Estimates, from a fitted model

# ML-estimated band-gap energy [eV]
HgAg2GeSe4 1.0
NaCu2O1.99Fe0.01 2.2
Pr1.5Tb0.5O3 4.1
SrHf0.08Ti0.92O3 3.2
TaCsS2O7 4.4
Ca2NBr 3.0
VI3O 0.9
PdAg2Cd3Al6O14 2.6
Zn0.93In0.07Se 2.5
Ge0.9Sn0.1As 0.8
NiMn2PO6 3.3
AgVBr2O8 2.2
In2Ag2SeTe3 1.0
Eu3As6O6N8 2.2
Gd2Co3Se3S3 0.73
HCa2Ta3O10 4.0
Ta2Tl3AsSe11 1.2
Cs6Si2Te7 (P21/c, monoclinic) 2.2
Zn0.4Cd0.6SnAs2 0.42
MnBi0.97Sb0.03VO5 1.8
Cu0.99Ag0.01InSe2 1.0
Tl6Zn(TeO5)2 2.7
Cs2TeCl4F2 3.2
IrPr3Br3O6 1.7
Cu3Sb0.8Bi0.2S4 0.8
CuV2S6 0.56
ReIn3O8 2.6
CuGa0.3In0.7Se2 (I-42d) 1.1
Na2Pt(ClO3)6 3.4
In0.28Ga0.72P 2.2
Rb0.39Cs0.61GaCl4 5.9
N0.2C0.8 (Fd-3m, cubic) 4.2